Calculated results with some random noise added

## zircon (ZrSiO4), substitutional N impurity at the O site neighboring a substitutional Al impurity at the Si site (NO–AlSi)
approximate HSE06 results
remark: the host may rearrange around N_O(+4)
pairing energy ((Al(Si)–N(O))^3+ from Al(Si)^- + N(O)^4+, positive = bound): 3.82 eV

## α-Al2O3 (R-3c), F on O's site next to N on O's site
approximate HSE06 results
pairing energy (neutral pair from neutral constituents, positive = bound): 5.55 eV

## elemental silicon, substitutional Sb impurity neighboring a substitutional Au impurity (SbSi–AuSi)
approximate HSE06 results
pairing energy ((Au(Si)–Sb(Si))^0 from Au(Si)^- + Sb(Si)^+, positive = bound): 0.29 eV

## wurtzite AlN (P63mc), Li on Al's site next to interstitial H
approximate HSE06 results
pairing energy ((Li(Al)–H(i))^0 from Li(Al)^- + H(i)^+, positive = bound): 1.94 eV

## aluminium arsenide, H interstitial neighboring an Al-site vacancy (H(i)–V(Al))
approximate HSE06 results
remark: v_Al–H_i can rearrange into a lower defect; v_Al can rearrange into a lower defect
pairing energy ((V(Al)–H(i))^2- from V(Al)^- + H(i)^-, positive = bound): 1.79 eV

## gallium mononitride, F interstitial neighboring a substitutional Li impurity at the Ga site (F(i)–Li(Ga))
approximate HSE06 results
remark: Li_Ga–F_i can rearrange into a lower defect; F_i can rearrange into a lower defect
pairing energy ((Li(Ga)–F(i))^2- from Li(Ga)^- + F(i)^-, positive = bound): 0.99 eV

## 4H-SiC (P63mc), B on C's site next to P on Si's site
approximate HSE06 results
pairing energy (Fermi level at the conduction band minimum, positive = bound): 0.93 eV

## zinc-blende SiGe (F-43m, No. 216), O interstitial neighboring a substitutional B impurity at the Ge site (O(i)–B(Ge)), atomically ordered alloy
approximate HSE06 results
pairing energy (Fermi level at the valence band maximum, positive = bound): 1.05 eV

## zinc-blende GaAs (F-43m), B on Ga's site next to Cu on Ga's site
approximate HSE06 results
pairing energy (neutral pair from neutral constituents, positive = bound): -0.42 eV

## alpha-quartz SiO2 (P3221), B on Si's site next to Sn on Si's site
approximate HSE06 results
remark: the host may rearrange around B_Si–Sn_Si(-3); B_Si–Sn_Si(-3) may not be converged
pairing energy (Fermi level at the conduction band minimum, positive = bound): 0.46 eV

## m-hafnium(IV) oxide, H interstitial neighboring a substitutional S impurity at the O site (H(i)–S(O))
approximate HSE06 results
remark: S_O–H_i(+7) is lower with its parts further apart; S_O–H_i(+7) may not be converged; S_O(+8) may not be converged; a level of S_O–H_i may be missing
pairing energy (Fermi level at the host's own trapped hole's level, positive = bound): -1.28 eV

## hafnium zirconate (Pc, No. 7), oxygen–hafnium divacancy (VO–VHf), atomically ordered alloy
approximate HSE06 results
remark: the host may rearrange around v_Hf–v_O(+1); the host may rearrange around v_Hf(-1); v_Hf can rearrange into a lower defect
pairing energy ((V(Hf)–V(O))^+ from V(Hf)^- + V(O)^2+, positive = bound): 1.76 eV